Estimates for ideal, clean interfaces

compound & theory & remark & W$_{sep}$ [J/m^2] \\
\hline
nickel (001) coating on yttrium tantalate (010) & ML-estimated r2SCAN+rVV10 & this method failed a lab check: a work of adhesion's change between two substrates & 1.14 \\
Na$_2$PtO$_2$ (001)/barium tritelluride (100) junction & ML-estimated r2SCAN+rVV10 & - & 0.37 \\